melt-quenched amorphous W0.59Mg0.25Nb0.16Ox by ML-r2SCAN+rVV10 (remark: a learned potential made the glass) → formation energy -2.47 eV/atom
melt-quenched amorphous Si0.49Al0.29Mg0.22Ox by ML-r2SCAN+rVV10 (remark: a learned potential made the glass) → formation energy -3.04 eV/atom
amorphous Si63N37 oxynitride with 58% N by ML-r2SCAN+rVV10 (remark: a learned potential made the glass) → formation energy -1.39 eV/atom
melt-quenched amorphous Sc0.55Hf0.45Ox by ML-r2SCAN+rVV10 (remark: a learned potential made the glass) → formation energy -3.77 eV/atom
amorphous S56Mg31Al13 oxide by ML-r2SCAN+rVV10 (remark: a learned potential made the glass) → formation energy -2.37 eV/atom
melt-quenched amorphous GeSiTiOx (Ge:Si:Ti = 48:46:6) by ML-r2SCAN+rVV10 (remark: a learned potential made the glass) → formation energy -2.38 eV/atom
melt-quenched amorphous Ta0.85Bi0.15Ox by ML-r2SCAN+rVV10 (remark: a learned potential made the glass) → formation energy -2.86 eV/atom
melt-quenched amorphous Hf0.55Ti0.2La0.16Ba0.09Ox by ML-r2SCAN+rVV10 (remark: a learned potential made the glass) → formation energy -3.66 eV/atom
amorphous Al58Si39Cr3 oxide by ML-r2SCAN+rVV10 (remark: a learned potential made the glass) → formation energy -3.07 eV/atom
melt-quenched amorphous BNH (atomic ratio B:N:H = 46:28:26, 2.492 g/cm3) by ML-r2SCAN+rVV10 (remark: a learned potential made the glass) → formation energy -0.44 eV/atom
amorphous Ti57Y30Zr8Al5 oxide by ML-r2SCAN+rVV10 (remark: a learned potential made the glass) → formation energy -3.54 eV/atom
amorphous Fe59Zr17Ni13Cr11 by ML-DFT-r2SCAN (remark: a learned potential made the glass) → formation energy 0.10 eV/atom
melt-quenched amorphous B0.48Si0.34Al0.12Ca0.06Ox by ML-r2SCAN+rVV10 (remark: a learned potential made the glass) → formation energy -2.81 eV/atom
melt-quenched amorphous Se0.35Ge0.27W0.2Te0.18 by ML-r2SCAN+rVV10 (remark: a learned potential made the glass) → formation energy -0.17 eV/atom
melt-quenched amorphous Nb0.53P0.28Al0.19Ox by ML-r2SCAN+rVV10 (remark: a learned potential made the glass) → formation energy -2.79 eV/atom
melt-quenched amorphous Al0.43La0.32Nb0.25Ox by ML-r2SCAN+rVV10 (remark: a learned potential made the glass) → formation energy -3.34 eV/atom